Machine-learning estimates for possibly hypothetical materials (not calculations)

Crystal & Symmetry & Method & Lead of parallel spins over the best other order [meV per magnetic atom] \\
\hline
Ga₅RuY & P4/mmm, no. 123 & ML-r2SCAN & -2 \\